the potassium barium tungsten oxide K2BaW2O8 (R-3m, rhombohedral) was studied in ML-r2SCAN+SOC, where its valence-band spin-splitting constant equals 0.0000 eV Å.
BiAsSe4 (C2/c, monoclinic) was studied in ML-r2SCAN+SOC, where its valence-band spin-splitting constant equals 0.0000 eV Å.